# Approximate values from a learned model for known or invented materials (not simulated directly)

When tetragonal RbCuO (110) (P42/mnm) is calculated with ML-r²SCAN+U, the ionization potential is 2.41 eV. When monoclinic Cs3LiU2S6 (C2/m) is calculated with ML-r²SCAN+rVV10, the energy of formation is -1.72 eV per atom. We ran ML-r²SCAN with hybrid band edges on a-Tb0.7Zn0.3O1.35/GaN (remark: a learned potential made the glass; this method failed a lab check; 4f levels left out) and found that its electron barrier is 0.77 eV. When the SiO2(001) [P41212]/CdSb-type ZnAs(100) heterojunction is calculated with ML-r²SCAN+rVV10 with HSE06 band edges, the valence offset (film less substrate) is -4.01 eV. When the Ta/AlN(0001) metal-semiconductor junction is calculated with ML-r²SCAN with HSE06 band edges (remark: this method failed a lab check), the electron barrier is 2.75 eV. When monoclinic Sc4O3SCl4 (102) (P21/m) is calculated with ML-r²SCAN+D4, the surface energy is 0.39 J/m². When Pd in dilute solid solution in hexagonal Ga (P63/mmc) is calculated with ML-DFT-r2SCAN, the heat of solution from its element is -0.81 eV. We ran ML-DFT-r2SCAN on hexagonal Ti2Co12P7 (21-31) (P-6) and found that its surface energy is 2.05 J/m². When ScGaC3 (P6/mmm) is calculated with ML-DFT-r2SCAN, the shear modulus is 88 GPa. We ran ML-r²SCAN+rVV10 with HSE06 band edges on Os(0001) on LiF(110) (rock salt structure) and found that its electron barrier is 6.29 eV. When YAu on AlN(0001) is calculated with ML-DFT-r2SCAN, the interface energy is 1.32 J/m². When the (111) surface of Ag2Te3 (C2/m) is calculated with ML-r²SCAN+rVV10, the work function is 4.90 eV. When FrAg(NO3)2 (R-3) is calculated with ML-DFT-r2SCAN, the hole mass is 10.2 m_e. When Fe74Zr15Si11 metallic glass (at.%) is calculated with ML-DFT-r2SCAN (remark: a learned potential made the glass), the density is 7.15 g/cm³. When rhombohedral LiSc4Ti2GaO12 (R-3) is calculated with ML-r²SCAN+U, the mean electron mass is 6.8 electron masses. We ran ML-r²SCAN with HSE06's shift on a-(SiO2)0.561(B2O3)0.237(Y2O3)0.201 (remark: a learned potential made the glass; this method failed a lab check) and found that its predicted Tauc gap is 6.63 eV. When Fm-3m LaBi(100) on Pnma Sr2Sn(001) is calculated with ML-r²SCAN+rVV10 (remark: this method failed a lab check), the work of separation is 0.83 J/m². When amorphous Si37Ta30Mg25Ti8 oxide is calculated with ML-DFT-HSE06 (remark: a learned potential made the glass), the predicted gap with tail states is 4.69 eV. We ran ML-DFT-r2SCAN on rhombohedral LiNbO3 (R3m) and found that its predicted band gap is 3.43 eV. When monoclinic RbBO2 (P21/c) is calculated with ML-DFT-r2SCAN, the static permittivity is 5.95. When the In0.1875Al0.0625Ga0.75As/Si0.71875Ge0.1875Sn0.09375 heterojunction on a (001) GaAs substrate is calculated with ML-HSE06 + SOC (remark: this method failed a lab check), the electron barrier from the first layer into the second is -0.13 eV. We ran ML-r²SCAN+rVV10 on Al8Ga8Sb7As2P7 (P-1) (temperature: 300) and found that its mean lattice thermal conductivity with one isotope of each element at 300 K by the Boltzmann equation in r2SCAN is 20.6 W/(m K). When CoFe2TcO6 (R3) is calculated with ML-r²SCAN+U, the mean electron mass is 5.4 electron masses. When hexagonal Nd(0001) deposited on rhombohedral ZnGeO3(0001) is calculated with ML-r²SCAN+rVV10 with HSE06 band edges (remark: this method failed a lab check; 4f levels left out), the electron barrier is 0.03 eV.